# Output of a DFT surrogate (not calculations)

When Ba$_7$YIn$_{10}$Ga$_5$Au$_2$ (space group P2$_1$, No. 4) is calculated with ML-DFT (r2SCAN), the bare plasma frequency ω$_{pl}$ is 1.91 eV.
When SrSm2Zn3Ga2O10 (space group Pnma) is calculated with ML-DFT (r2SCAN) (remark: without LO-TO splitting), the highest-frequency Γ mode without LO–TO splitting is 707 cm⁻¹.
We ran ML-r2SCAN+rVV10 on Sr$_{24}$Bi$_3$Sb$_9$Pd$_4$I$_8$ (space group F222, No. 22) and found that its bulk modulus is 31.3 GPa.
When a (001)-oriented surface of Ni$_2$O(TeO$_4$) (space group C2/m, No. 12) is calculated with ML-r2SCAN+U, the VBM depth below vacuum is 6.92 eV.
When GaAs(100) (F$\bar{4}$3m) with a BP(110) (F$\bar{4}$3m) overlayer, lattice match 4 is calculated with ML-r2SCAN+rVV10 with HSE06 band edges, the valence band offset ΔE$_v$ (positive if lower in GaAs) is -0.33 eV.
We ran ML-r2SCAN+rVV10 on SrV2F12 (space group P-4m2) and found that its m$_h$* is 14.0 m0.
When Hf2Si on 4H-SiC(000-1) is calculated with ML-r2SCAN with HSE06 band edges (remark: this method failed a lab check), the n-type SBH is 1.05 eV.
When Dy$_{12}$In$_4$H$_5$Au$_{15}$ (space group P4/mmm, No. 123) is calculated with ML-DFT (r2SCAN), the intrinsic resistivity at 300 K is 49 uOhm cm.